Calculated results with some random noise added

Within approximate HSE06, substitutional La on the Hf site and the F-on-O substitution on neighbouring sites in polar orthorhombic HfO2 is found to have a transition level above valence band (+1/0) of 0.66 eV.
H atom at an interstitial site in the +1 charge state in hafnon, HfSiO4 was studied in approximate r2SCAN, where its rate-limiting migration barrier (along [0 0 1]) equals 0.52 eV.
Within approximate HSE06, La substituting for Zr as a nearest neighbour of Ca substituting for Zr in m-ZrO2 is found to have a complex binding energy with E_F at the conduction band's bottom of -0.01 eV.
Substitutional Mg on the Si sublattice paired with S replacing an O atom in α-quartz SiO2 was studied in approximate HSE06 (remark: the host may rearrange around Mg_Si(0)), where its charge-neutral pair binding energy equals 4.13 eV.
A nearest-neighbor pair of Hf replacing an Y atom and an Al_Y substitution in bixbyite Y2O3 was studied in approximate HSE06, where its binding energy with the Fermi level at the host's own trapped hole's level equals -0.58 eV.
The nearest-neighbour configuration of the N-on-O substitution and the H interstitial in α-Al2O3 was studied in approximate HSE06, where its CBM-referenced depth of ε(+2/+1) equals 7.42 eV.
Within approximate HSE06, one Ge atom in place of a host Ga atom as a nearest neighbour of a vacant N site in wurtzite GaN is found to have a E(+1/0) − E_VBM of 2.59 eV.
A vacant O site beside an O vacancy in rutile GeO2 was studied in approximate HSE06, where its ε(+2/+1) above the valence band maximum equals 3.11 eV.
Na on Sr's site next to Sc on Ti's site in tetragonal SrTiO3 was studied in approximate HSE06 (remark: sensitive to the host's soft mode; the perfect host can distort, which the reference lacks), where its binding energy of the -2 complex equals -0.64 eV.
Co atom at an interstitial site in the +1 charge state in zinc-blende ZnTe (unpaired electrons: 2) was studied in approximate HSE06 (remark: The search reached its limit of time before it had tried every likely hop, so a lower path is likelier than usual), where its activation energy for migration (in all three dimensions) equals 0.29 eV.
N substituting for O and Zn on the Ga sublattice on neighbouring sites in β-Ga2O3 was studied in approximate HSE06 (remark: N_O–Zn_Ga(+6) is lower with its parts further apart; N_O–Zn_Ga(+6) may not be converged; the host may rearrange around N_O–Zn_Ga(+4)), where its transition level above valence band (+6/+4) equals 0.44 eV.
The Se_Si-V_Si pair, q = +1 in SiC (3C, unpaired electrons: 1) was studied in approximate r2SCAN, where its diffusion barrier (in all three dimensions) equals 5.36 eV.
Zn on interstitial sites [0] in zinc-blende GaAs was studied in approximate r2SCAN, where its activation energy for migration (in all three dimensions) equals 1.15 eV.
Within approximate HSE06, Cl on O's site next to S on O's site in wurtzite ZnO (space group P63mc) is found to have a neutral complex dissociation energy of -0.6 eV.
Within approximate HSE06, the first-neighbour pair formed by a single Sb atom replacing Ge and the Sb_Ge substitutional defect in diamond-cubic Ge (space group Fd-3m) is found to have a ε(+2/0) − E_V of 0.53 eV.
Si replacing a B atom paired with a V_N vacancy in bulk hexagonal BN was studied in approximate HSE06 (remark: Si_B–v_N(0) has rearranged away from the named sites), where its CBM-referenced depth of ε(0/-1) equals 1.75 eV.
Within approximate HSE06, F substituting for O immediately neighbouring the O vacancy in rhombohedral LaAlO3 is found to have a transition level above valence band (+2/+1) of 3.48 eV.
Within approximate HSE06, N replacing an O atom next to interstitial F in InGaZnO4 (space group P2/m) (an ordered alloy) (remark: N_O–F_i(+2) can rearrange into a lower defect; N_O–F_i(+1) can rearrange into a lower defect; the host may rearrange around N_O–F_i(+1); N_O–F_i can rearrange into a lower defect) is found to have a charge transition level (+2/+1) below the conduction band minimum of 3.51 eV.
N on Se's site next to Re on W's site in 2H-WSe2 was studied in approximate HSE06 (remark: at or just beyond a band edge in HSE06), where its (0/-1) level measured from the valence band maximum equals 1.41 eV.
Within approximate HSE06, the Ti interstitial, q = +2 in La2O3 (space group P-3m1) (hexagonal, unpaired electrons: 2) (remark: The lowest form's or the saddle's largest moves, in the smaller cell and then in HSE06, add up to over 0.8 Å, so HSE06's value is less sure) is found to have a hopping barrier for long-range diffusion (within the (0 0 1) plane) of 1.35 eV.
Si vacancy in Si2N2O (space group Cmc21) was studied in approximate HSE06 (remark: the host may rearrange around v_Si(-2); v_Si(-3) may not be converged; v_Si can rearrange into a lower defect), where its energy of the -2/-3 transition above the valence band top equals 3.97 eV.
Within approximate HSE06, a complex of a single Al atom replacing Ti and Ga on the Ti sublattice at nearest-neighbour separation in rutile TiO2 (space group P42/mnm) (remark: sensitive to the host's soft mode) is found to have a binding energy (attraction positive) for Al_Ti(-1) + Ga_Ti(-1) → Al_Ti–Ga_Ti(-2) of -0.01 eV.
As on the In site in zinc-blende InP was studied in approximate HSE06, where its transition level below conduction band (+2/+1) equals 0.64 eV.
The interstitial B atom in rock-salt ZrN was studied in approximate r2SCAN, where its migration energy (in all three dimensions) equals 2.67 eV.
Within approximate HSE06, substitutional Bi on the Si site directly beside the Si monovacancy in diamond cubic Si is found to have a transition level above valence band (+1/0) of 0 eV.
Within approximate r2SCAN, Ni(W) diffusing via V(W) in W (bcc) is found to have a hopping barrier for long-range diffusion (in all three dimensions) of 1.91 eV.
Within approximate HSE06, an interstitial H atom adjacent to H at an interstitial site in fluorite CaF2 is found to have a binding energy (attraction positive) for H_i(-1) + H_i(+1) → H_i–H_i(0) of 3.55 eV.
Within approximate HSE06, a vacancy of O next to a vacancy of O in periclase (MgO) is found to have a charge-conserving binding energy for v_O(+1) + v_O(+1) → v_O–v_O(+2) of -0.2 eV.
The S-on-P substitution as a nearest neighbour of an empty P lattice site in cubic GaP was studied in approximate HSE06 (remark: S_P–v_P(-2) can rearrange into a lower defect; S_P–v_P can rearrange into a lower defect; v_P(-3) can rearrange into a lower defect; v_P can rearrange into a lower defect; a lower state of v_P(-3) may be missing), where its stabilization energy of the pair in S_P(+1) + v_P(-3) → S_P–v_P(-2) equals 1.43 eV.
Al at a Si site next to a F atom occupying an O site in zircon, ZrSiO4 was studied in approximate HSE06, where its binding energy (positive if they attract) (between neutral defects) equals 6.58 eV.
A single Si atom replacing Al immediately neighbouring a vacancy on the N sublattice in wurtzite AlN (space group P63mc) was studied in approximate HSE06 (remark: Si_Al–v_N(+4) may not be converged), where its energy gain upon Si_Al(+1) + v_N(+3) → Si_Al–v_N(+4) equals -1.69 eV.
Within approximate HSE06, C on Si's site next to P on Si's site in zinc-blende SiGe (space group F-43m) (an ordered alloy) (remark: C_Si–P_Si(+1) can rearrange into a lower defect; C_Si(0) can rearrange into a lower defect; P_Si(+1) can rearrange into a lower defect) is found to have a defect-pair binding energy for C_Si(0) + P_Si(+1) → C_Si–P_Si(+1) of 0.31 eV.